Estimates for ideal, clean interfaces

Crystal & Method & Remark & Ideal work of separation (W_sep) [J m-2] \\
\hline
CaF2(110) covered by Er(0001) & ML-predicted r²SCAN+rVV10 & this method failed a lab check: work of separation & 0.9 \\